A fitted model's guesses for materials that may not exist (not first-principles results).

When a single Te ↔ O site swap in tetragonal Sb2O2Te [I4/mmm] (charge: 0) is calculated with ML-r²SCAN, the energy to exchange two nearby atoms is 4.29 eV. We ran ML-r2SCAN+rVV10 on C3H9I3P2 [P21/c] and found that its hole mass is 2.01 m_e.